# Neural-network predictions for possibly hypothetical materials (not simulated directly)

Crystal  Space group  System  Theory  Thermal diffusivity α (lattice only) [mm²/s]
Ba<sub>2</sub>La<sub>2</sub>O<sub>2</sub>Te<sub>3</sub>  C2/m, no. 12  at 300 K  ML-r2SCAN+rVV10  1.59
B<sub>6</sub>LaMnO<sub>18</sub>Sr<sub>6</sub>  P-1, no. 2  at 300 K  ML-r2SCAN+U  0.79
BiCaS<sub>4</sub>Y  P2/m, no. 10  at 300 K  ML-r2SCAN+rVV10  2.59
Ba<sub>3</sub>MoO<sub>9</sub>Sc<sub>2</sub>  I-43m, no. 217  at 300 K  ML-r²SCAN  1.81
IrLa<sub>2</sub>O<sub>7</sub>Rb<sub>2</sub>  R-3c, no. 167  at 300 K  ML-r²SCAN  1.19
As<sub>2</sub>Se<sub>3</sub>Y<sub>4</sub>  Immm, no. 71  at 300 K  ML-r2SCAN+rVV10  6.4
CdS<sub>2</sub>  P-31c, no. 163  at 300 K  ML-r²SCAN  1.46
MgPoSeZn  P6<sub>3</sub>/m, no. 176  at 300 K  ML-r2SCAN+rVV10  2.39
Bi<sub>2</sub>O<sub>2</sub>Sr<sub>2</sub>Te<sub>3</sub>  C2/m, no. 12  at 300 K  ML-r2SCAN+rVV10  1.14
V2Cd2Si2O11  Fd-3m  at 300 K  ML-r²SCAN  0.98
Ba<sub>3</sub>O<sub>9</sub>TiZr<sub>2</sub>  P-3m1, no. 164  at 300 K  ML-r²SCAN  2.04
B<sub>4</sub>C<sub>8</sub>MgSi<sub>7</sub>  P3m1, no. 156  at 300 K  ML-r²SCAN  33.5
TlIO4  I41/a  at 300 K  ML-r²SCAN  0.376
Al<sub>3</sub>LaS<sub>7</sub>Sr  Cmm2, no. 35  at 300 K  ML-r²SCAN  0.95
CoIn<sub>3</sub>La<sub>9</sub>Mn<sub>2</sub>S<sub>21</sub>  P2<sub>1</sub>, no. 4  at 300 K  ML-r²SCAN  0.60
BaO<sub>10</sub>Sc<sub>2</sub>Si<sub>3</sub>  P2<sub>1</sub>/m, no. 11  at 300 K  ML-r²SCAN  1.99
Ag<sub>2</sub>S<sub>3</sub>Zr  Cc, no. 9  at 300 K  ML-r²SCAN  0.325
BaHfTi2O7  C2  at 300 K  ML-r²SCAN  1.39
Co<sub>6</sub>Ga<sub>2</sub>Ni<sub>2</sub>O<sub>36</sub>P<sub>9</sub>  R-3m, no. 166  at 300 K  ML-r2SCAN+U  1.64
OsAsS  P21/c  at 300 K  ML-r²SCAN  16.1
Ca<sub>3</sub>MoO<sub>6</sub>  R-3, no. 148  at 300 K  ML-r²SCAN  2.88
Ag<sub>8</sub>Ga<sub>9</sub>LiS<sub>4</sub>Se<sub>14</sub>  P-42m, no. 111  at 300 K  ML-r²SCAN  0.40
B<sub>2</sub>Bi<sub>4</sub>Mg<sub>17</sub>O<sub>26</sub>  Imma, no. 74  at 300 K  ML-r²SCAN  1.80
IrO<sub>4</sub>Sr  I4<sub>1</sub>/a, no. 88  at 300 K  ML-r²SCAN  1.29
BaMg<sub>3</sub>O<sub>14</sub>P<sub>4</sub>  P2<sub>1</sub>/c, no. 14  at 300 K  ML-r²SCAN  1.45
Y5C3N  P63mc  at 300 K  ML-r²SCAN  2.08
YFeSc2O6  R-3m  at 300 K  ML-r2SCAN+U  3.01
Cl<sub>3</sub>HgLi  P6<sub>3</sub>/mmc, no. 194  at 300 K  ML-r2SCAN+U+rVV10  0.67
MnAlF4  P21/c  at 300 K  ML-r2SCAN+U  1.49
Ba<sub>6</sub>Se<sub>8</sub>Si<sub>3</sub>Te<sub>7</sub>  P2<sub>1</sub>/m, no. 11  at 300 K  ML-r2SCAN+rVV10  0.43
GeNaNdO<sub>4</sub>  Pnma, no. 62  at 300 K  ML-r²SCAN  1.61
Sr2PdPtO6  R-3  at 300 K  ML-r2SCAN+U  0.84